compound & space group & functional & Δn(λ → ∞) \\
\hline
RaGaSiH & P3m1 & ML-r2SCAN shifted to the HSE06 gap & 0.6 \\